Estimates, from a fitted model

Columns: ML-estimated volume per atom [Å³]; ML-estimated Young's modulus [gigapascals]; ML-estimated bulk modulus [gigapascals]
K2OsN3P3O5 = 14.97 65 40.1
Ni2P3H19C5O13F2 = 8.85 42 30.8
MgTeF6 = 14.18 44 22.8
GeAu = 18.70 78 95
TbSi2Pt (space group Immm) = 17.69 170 139
SrY6Au4O16 = 13.38 160 142
AlTlGeO4 = 15.71 71 54
FeH5C2AsO3 = 11.07 31 23.2